crystal	symmetry	case	theory	remark	E_form at the VBM (q = -1) [eV]
GaB4Sb5	Imm2	interstitial Sb, in the growth that favours it most	ML-r²SCAN+rVV10 with HSE06 band edges	further charges may be stable	5.80